Estimated by a model fitted to DFT

Task: estimate the ML-predicted r²SCAN+rVV10 result for the I-4 Ti3Ge (110)/Pm-3m CoGa (110) interface.
Answer: work per unit area to separate the interface into two free surfaces 3.3 J/m²

Q: What does ML-predicted r²SCAN+rVV10 give for the P6_3/mmc Nb2AlC (0001)/F-43m SiC (111)A interface (remark: this method failed a lab check: work of separation)?
A: The work per unit area to separate the interface into two free surfaces is 5.37 J/m².

Q: What does ML-predicted r²SCAN+rVV10 give for the I4_1md TaAs (001)/F-43m GaSb (100) interface (remark: this method failed a lab check: work of separation)?
A: The work per unit area to separate the interface into two free surfaces is 3.04 J/m².

Task: estimate the ML-predicted r²SCAN+rVV10 result for the P6/mmm ScB2 (11-20)/R-3m NaLuS2 (10-14) interface (remark: this method failed a lab check: work of separation).
Answer: work per unit area to separate the interface into two free surfaces 1.17 J/m²

Task: estimate the ML-predicted r²SCAN+rVV10 result for Ibam V6Si5(011) on Pmn21 WTe2(001).
Answer: work per unit area to separate the interface into two free surfaces 0.95 J/m²

Q: What does ML-predicted r²SCAN+rVV10 give for the Pm-3m TiRu (111)/P-6m2 TaN (10-11) interface?
A: The work per unit area to separate the interface into two free surfaces is 4.73 J/m².

Task: estimate the ML-predicted r²SCAN+rVV10 result for P63/mmc MnAs(10-10) on I4/mmm Ba2ZrO4(001) (remark: this method failed a lab check: work of separation).
Answer: work per unit area to separate the interface into two free surfaces 0.47 J/m²

Task: estimate the ML-predicted r²SCAN+rVV10 result for the Fm-3m ScN (100)/P2/c ScNbO4 (010) interface.
Answer: work per unit area to separate the interface into two free surfaces 1.09 J/m²

Q: What does ML-predicted r²SCAN+rVV10 give for the R-3c AlF3 (01-12)/Pnma Ba3GeO (010) interface?
A: The work per unit area to separate the interface into two free surfaces is 1.05 J/m².

Q: What does ML-predicted r²SCAN+rVV10 give for the Fm-3m Au (100)/Cmce Ga (111) interface?
A: The work per unit area to separate the interface into two free surfaces is 2.27 J/m².

Task: estimate the ML-predicted r²SCAN+rVV10 result for the Pm-3m LaPb3 (100)/P4_2/mnm IrO2 (110) interface.
Answer: work per unit area to separate the interface into two free surfaces 3.2 J/m²

Task: estimate the ML-predicted r²SCAN+rVV10 result for the Pna2_1 CdP2 (100)/Pnma GeSe (001) interface.
Answer: work per unit area to separate the interface into two free surfaces 0.46 J/m²

Task: estimate the ML-predicted r²SCAN+rVV10 result for the Im-3m Cs (110)/P6_3/mmc Mg (0001) interface.
Answer: work per unit area to separate the interface into two free surfaces 0.47 J/m²

Q: What does ML-predicted r²SCAN+rVV10 give for the Fm-3m Ag (111)/P2_1/m PbTi3O7 (100) interface (remark: this method failed a lab check: work of separation)?
A: The work per unit area to separate the interface into two free surfaces is 0.65 J/m².

Task: estimate the ML-predicted r²SCAN+rVV10 result for the Cmcm YSi (010)/R-3m Sb (0001) interface.
Answer: work per unit area to separate the interface into two free surfaces 1.21 J/m²

Task: estimate the ML-predicted r²SCAN+rVV10 result for the Pm-3m Sc3InN (100)/Fd-3m PrMg2 (100) interface.
Answer: work per unit area to separate the interface into two free surfaces 2.17 J/m²

Q: What does ML-predicted r²SCAN+rVV10 give for P21/m TiS3(001) on Pnma NdScO3(001)?
A: The work per unit area to separate the interface into two free surfaces is 0.68 J/m².

Task: estimate the ML-predicted r²SCAN+rVV10 result for the P6_222 NbSi2 (0001)/Pm-3m ZrIr3 (111) interface.
Answer: work per unit area to separate the interface into two free surfaces 5.17 J/m²

Task: estimate the ML-predicted r²SCAN+rVV10 result for the Pnma ZrPtGe (001)/Pm-3n V3Si (100) interface.
Answer: work per unit area to separate the interface into two free surfaces 3.88 J/m²

Task: estimate the ML-predicted r²SCAN+rVV10 result for Os(0001) on NaTaO3(001) (orthorhombic perovskite structure) (remark: this method failed a lab check: a work of adhesion's change between two substrates).
Answer: reversible work per unit area to separate the interface into two free surfaces 1.14 J/m²

Q: What does ML-predicted r²SCAN+rVV10 give for the R-3m PdCoO2 (01-15)/P-6m2 NbN (10-10) interface?
A: The work per unit area to separate the interface into two free surfaces is 2.06 J/m².

Task: estimate the ML-predicted r²SCAN+rVV10 result for the P6_3/mmc Sr (10-10)/Fm-3m Ar (111) interface (remark: this method failed a lab check: work of separation).
Answer: work per unit area to separate the interface into two free surfaces 0.07 J/m²

Task: estimate the ML-predicted r²SCAN+rVV10 result for the Immm Nb3B4 (001)/Fd-3m PrMg2 (111) interface.
Answer: work per unit area to separate the interface into two free surfaces 2.91 J/m²

Q: What does ML-predicted r²SCAN+rVV10 give for the P-3m1 Pr2O3 (01-11)/I4_1/a CaZnF4 (112) interface?
A: The work per unit area to separate the interface into two free surfaces is 1.44 J/m².

Task: estimate the ML-predicted r²SCAN+rVV10 result for the P4_2/nmc ZrO2 (001)/Fd-3m Ca2Ta2O7 (100) interface.
Answer: work per unit area to separate the interface into two free surfaces 1.61 J/m²

Q: What does ML-predicted r²SCAN+rVV10 give for the P-3m1 SnSe2 (0001)/P6_3/mmc InSe (0001) interface?
A: The work per unit area to separate the interface into two free surfaces is 0.27 J/m².

Q: What does ML-predicted r²SCAN+rVV10 give for the R-3m Bi3Se4 (0001)/Pm-3m NiAl (110) interface?
A: The work per unit area to separate the interface into two free surfaces is 1.16 J/m².

Task: estimate the ML-predicted r²SCAN+rVV10 result for the P-3m1 Ho2O2Se (0001)/R-3m RbHoSe2 (0001) interface.
Answer: work per unit area to separate the interface into two free surfaces 0.18 J/m²

Q: What does ML-predicted r²SCAN+rVV10 give for Sc(0001) on Ta2O5(110) (B-type pentoxide structure) (remark: this method failed a lab check: a work of adhesion's change between two substrates)?
A: The reversible work per unit area to separate the interface into two free surfaces is 2.75 J/m².

Q: What does ML-predicted r²SCAN+rVV10 give for the Fm-3m ScS (100)/Pm-3m HoMg (100) interface?
A: The work per unit area to separate the interface into two free surfaces is 1.86 J/m².

Task: estimate the ML-predicted r²SCAN+rVV10 result for P4/mmm TiAl(101) on I4/mcm Ni2B(101).
Answer: work per unit area to separate the interface into two free surfaces 4.51 J/m²

Q: What does ML-predicted r²SCAN+rVV10 give for the P4_2/mnm CrO2 (100)/P4/mmm Sr2Nb5O9 (001) interface?
A: The work per unit area to separate the interface into two free surfaces is 2.36 J/m².